## Li2Zn4O5 (No. 24)
ML-DFT-r2SCAN results
effective mass of electrons: 0.31 mₑ

## C4H5N3I2 (No. 2)
ML-r2SCAN+rVV10 results
formation energy: 0.01 eV/atom

## PbZnSnO4 (No. 74)
ML-DFT-r2SCAN results
valence-band hole effective mass: 1.27 mₑ

## Na6BaBr8 (No. 225)
ML-r2SCAN+rVV10 results
valence-band hole effective mass: 2.88 mₑ

## InGa2Ge (R-3m)
ML-DFT-r2SCAN results
predicted electronic band gap: 0.00 eV

## La3NiInS7 (P63/mmc)
ML-r2SCAN+rVV10 results
lattice contribution to the thermal conductivity at 300 K (directional average, single isotope per element, r2SCAN + BTE): 1.32 W/m-K

## interface of Ga0.125Al0.875As with Ga0.5625Al0.4375As, coherently strained to (110)-oriented GaAs
ML-HSE06 + spin-orbit coupling results
remark: this method failed a lab check
CBO (Al0.4375Ga0.5625As relative to Al0.875Ga0.125As): 0.20 eV

## Y5Ge3O (No. 193)
ML-r2SCAN, quasi-harmonic to first order results
mean linear thermal expansion coefficient at 300 K from r2SCAN: 11.8 10⁻⁶/K

## BaSe3(001) grown on YOF(0001)
ML-r2SCAN+rVV10 results
remark: this method failed a lab check
work of separation (WoS): 0.26 J/m2

## CsLi2I2Cl (No. 63)
ML-r2SCAN+rVV10 results
remark: without LO-TO splitting
highest Γ-point phonon frequency: 383 cm-1

## LiHf3 (No. 194)
ML-r2SCAN, quasi-harmonic to first order results
mean linear thermal expansion coefficient at 300 K from r2SCAN: 9.0 10⁻⁶/K

## ordered Ba0.75Sr0.25O (No. 65), P_O, Δμ at the growth limit of lowest defect ΔH_f
ML-r2SCAN with HSE06 band edges results
remark: further charges may be stable
defect formation energy with E_F halfway between the VBM and CBM: 2.11 eV